Throughout this document, values are a machine-learned model's estimates of what the named functional would produce, not calculations or measurements. Some random noise has been added.

For a nitrogen–germanium defect pair (N_{O}–Ge_{Sn}) in tetragonal SnO, the binding energy (positive if they attract) (between neutral defects) expected from ML-DFT-HSE06 is 0.4 eV.
The ML-DFT-r2SCAN prediction for the relaxed adhesion energy (work per area to split the interface, minimized over which surface keeps the impurity) of the Cr(110)/C-terminated WC(0001) interface after the addition of F impurities at 6.2e14 cm⁻² (remark: not checked against measurements) is 4.1 J m⁻².
We consider Al at a site normally held by Ge at the interface that Ge(110) forms with TiSi (FeB type) (remark: an idealized interface), for which the ML-DFT-r2SCAN segregation energy (minimum dopant energy over interface sites minus its energy within the semiconductor) is -0.7 eV.
In the case of an interface between Zr3Si2 and Ge(110) containing a single Co interstitial (remark: an idealized interface), the interface segregation energy (lowest-energy interface site minus semiconductor bulk site) from ML-DFT-r2SCAN is -2.1 eV.
ML-DFT-HSE06 predicts the pair binding energy (neutral pair from neutral constituents, positive if bound) for interstitial Mn next to interstitial S in h-BN (P63/mmc) to be 3.5 eV.
Modelling Zn on a host lattice site at the interface between Y5Ge3 and Si(001) (remark: an idealized interface) with ML-DFT-r2SCAN, one finds that the dopant segregation energy (positive if the dopant prefers the semiconductor interior to every interface site) is -2.2 eV.
The ML-DFT-r2SCAN value of the relaxed film-substrate work of separation for a layer of Re(0001) on a substrate of rutile-structured TiO2(101) with 6.0e14 atoms/cm² of Mn sandwiched between them (remark: not checked against measurements) is about 1.7 J m⁻².
ML-DFT-HSE06 | a Mo–Pd defect pair (Mo_Zn–Pd_i) in zincblende ZnSe (F-43m) | E_bind (neutral pair from neutral constituents, positive means attraction) | about 1.4 eV
For Be on Si's site next to interstitial Cu in zinc-blende SiGe (F-43m, an ordered alloy), the ML-DFT-HSE06 pairing energy for neutral pair from neutral constituents (positive if bound) is 1.8 eV.
The value we adopt for the ML-DFT-HSE06 attachment energy (one extra neutral interstitial joining a neutral cluster, positive if bound) of α-Ge containing an extra Au atom between lattice sites attached to a dopant-vacancy complex of composition MgV is 3.5 eV.
The table lists the ML-r²SCAN+rVV10 work of separation for Os(0001) bonded to VB(111) with H at 0.31 monolayer coverage in between (remark: this method has passed no lab check, and failed one on pairs that react) as 4.5 J m⁻².
Note on substitutional Sr neighboring Ti at an interstitial site in α-germanium: pair binding energy (neutral defects, positive = bound) with ML-DFT-HSE06 is about 2.4 eV.
The ML-DFT-HSE06 number for the attachment energy (one extra neutral interstitial joining a neutral cluster, positive if bound) of the Zn2V complex in Ge with interstitial Zn attached is 3.2 eV.
The ML-DFT-HSE06 result for the interstitial-to-cluster binding energy of an interstitial Li atom trapped by a single GeV defect in diamond cubic Si (Fd-3m) (remark: all defects neutral) is about 1.5 eV.
The predicted work of adhesion (energy per area to part the interface into relaxed surfaces, leaving the impurity where the energy is lower) for Ag(001) bonded to HfSi(111) with B impurities at 4.1e14 cm⁻² in between (remark: this method has passed no lab check, and failed one on pairs that react), using ML-r²SCAN+rVV10, is about 2.4 J m⁻².
